Estimated by a model fitted to DFT

When the nearest-neighbour pair of a single Mg atom replacing Ca and the La-on-Ca substitution in cubic CaF2 is calculated with ML-HSE06 (remark: shallow levels aren't counted), the 0/-1 ionization level above the VBM is 9.21 eV.
When an Au_Si substitution next to substitutional Be on the Si sublattice in silicon is calculated with ML-HSE06 (remark: shallow levels aren't counted), the -1/-2 thermodynamic level (from VBM) is 0.97 eV.
When an Y atom occupying a Si site paired with a Li_i interstitial in quartz (SiO2) [P3221] is calculated with ML-predicted HSE06 (remark: shallow levels aren't counted), the 0/-2 charge-state transition energy above the VBM is 7.44 eV.
We ran ML-predicted HSE06 on a Cu_i interstitial beside scandium replacing a gallium atom in wurtzite GaN (remark: shallow levels aren't counted) and found that its location of ε(+2/+1) above the valence band edge is 0.62 eV.
When the first-neighbour pair formed by the Co_i defect and Al at a site normally held by Si in Si2N2O [Cmc21] is calculated with ML-HSE06 (remark: shallow levels aren't counted), the transition level above valence band (-1/-2) is 5.72 eV.
When a beryllium atom occupying a gallium site next to copper in place of one gallium atom in zinc-blende GaP [F-43m] is calculated with ML-estimated HSE06 (remark: shallow levels aren't counted), the -1/-2 level, VBM-referenced is 0.5 eV.
When As replacing a Ga atom next to Na in place of one Ga atom in zinc-blende GaAs [F-43m] is calculated with surrogate HSE06 (remark: shallow levels aren't counted), the transition level above valence band (0/-1) is 1.07 eV.
When phosphorus at an oxygen site beside a sodium atom occupying a hafnium site in monoclinic HfO2 is calculated with estimated HSE06 (remark: shallow levels aren't counted), the transition level above valence band (+6/+4) is 0.87 eV.